Machine-learning estimates, not calculations

compound; theory; remark; result
ScB₂(101̄1) covered by TiAl(110); surrogate r2SCAN+rVV10; -; work of interfacial separation 3.16 J/m2
PrScO₃(001) covered by Fe₃Si(110); surrogate r2SCAN+rVV10; this method failed a lab check: work of separation; work of interfacial separation 1.9 J/m2
Pnma SrNbO3(101) on Pnma GeSe(001); surrogate r2SCAN+rVV10; this method failed a lab check: work of separation; work of interfacial separation 0.85 J/m2
PbBi₂S₄(001) covered by PtP₂(110); surrogate r2SCAN+rVV10; -; work of interfacial separation 1.27 J/m2
In(101)/Pb-terminated PbTiO₃(100) (tetragonal perovskite structure) interface; surrogate r2SCAN+rVV10; this method failed a lab check: a work of adhesion's change between two substrates; work of separation (WoS) 0.49 J/m2
CaTi₂O₄(021) covered by Cu₂SnTe₃(010); surrogate r2SCAN+rVV10; -; work of interfacial separation 1.52 J/m2
NiS(112̄0) covered by HoAs(100); surrogate r2SCAN+rVV10; -; work of interfacial separation 1.43 J/m2
Nb(110) on TaC(001) (rock salt structure); surrogate r2SCAN+rVV10; this method has passed no lab check, and failed one on pairs that react; work of separation (WoS) 3.7 J/m2
Ag₂O(110) covered by VRh₃(110); surrogate r2SCAN+rVV10; this method failed a lab check: work of separation; work of interfacial separation 4.11 J/m2
GeSe(100) covered by MgAu(110); surrogate r2SCAN+rVV10; this method failed a lab check: work of separation; work of interfacial separation 0.9 J/m2
P6/mmm YB2(11-20) on P213 ZrOS(110); surrogate r2SCAN+rVV10; this method failed a lab check: work of separation; work of interfacial separation 2.37 J/m2
hexagonal Co(0001) covered by PrB₆(111); surrogate r2SCAN+rVV10; -; work of interfacial separation 2.93 J/m2
Li₂S(111) covered by PdHg(101); surrogate r2SCAN+rVV10; this method failed a lab check: work of separation; work of interfacial separation 0.57 J/m2
Co(0001)/HfO₂(100) (polar orthorhombic hafnia structure) interface; surrogate r2SCAN+rVV10; this method failed a lab check: a work of adhesion's change between two substrates; work of separation (WoS) 1.44 J/m2
P63/mmc Zn(0001) on Fm-3m PbSe(110); surrogate r2SCAN+rVV10; this method failed a lab check: work of separation; work of interfacial separation 0.74 J/m2
Li₂O(111) covered by YbHg(111); surrogate r2SCAN+rVV10; this method failed a lab check: work of separation; work of interfacial separation 0.59 J/m2
BP(100) covered by Ta(100); surrogate r2SCAN+rVV10; this method failed a lab check: work of separation; work of interfacial separation 5.46 J/m2
P6322 Ni3N(0001) on P-3m1 Pr2O2S(0001); surrogate r2SCAN+rVV10; this method failed a lab check: work of separation; work of interfacial separation 1.73 J/m2
trigonal SiO₂(101̄0) covered by TiSi₂(010) (Fddd); surrogate r2SCAN+rVV10; this method failed a lab check: work of separation; work of interfacial separation 2.12 J/m2
Nb₃B₂(111) covered by Os(101̄0); surrogate r2SCAN+rVV10; -; work of interfacial separation 6.23 J/m2
AgScSe₂(101̄0) covered by AgCd₂GaS₄(010); surrogate r2SCAN+rVV10; -; work of interfacial separation 0.87 J/m2
In(001) covered by Pt₂Si₃(101̄0); surrogate r2SCAN+rVV10; -; work of interfacial separation 1.42 J/m2
LaTe(100) covered by V₃S(100); surrogate r2SCAN+rVV10; -; work of interfacial separation 2.01 J/m2
SrSi₆N₈(010) covered by Hf(0001); surrogate r2SCAN+rVV10; this method failed a lab check: work of separation; work of interfacial separation 3.45 J/m2
CaMg₂Bi₂(0001) covered by Ti₅Al₂C₃(0001); surrogate r2SCAN+rVV10; this method failed a lab check: work of separation; work of interfacial separation 2.23 J/m2
CdTe(110) covered by VNi₃(101); surrogate r2SCAN+rVV10; this method failed a lab check: work of separation; work of interfacial separation 2.21 J/m2
Fddd TiSi2(111) on R-3m PtCoO2(0001); surrogate r2SCAN+rVV10; -; work of interfacial separation 5.61 J/m2
YCu₅(0001) covered by LiTl(111); surrogate r2SCAN+rVV10; -; work of interfacial separation 2.31 J/m2
BeSiN₂(010) covered by Au(110); surrogate r2SCAN+rVV10; this method failed a lab check: work of separation; work of interfacial separation 1.38 J/m2
P4/nmm ZrSiSe(001) on P4/nmm BiOCl(001); surrogate r2SCAN+rVV10; this method failed a lab check: work of separation; work of interfacial separation 0.24 J/m2
ScSe(100) covered by Ru₂Si(001); surrogate r2SCAN+rVV10; -; work of interfacial separation 2.6 J/m2
BiAlO₃(112̄0) covered by Co₂FeSi(110); surrogate r2SCAN+rVV10; this method failed a lab check: work of separation; work of interfacial separation 2.07 J/m2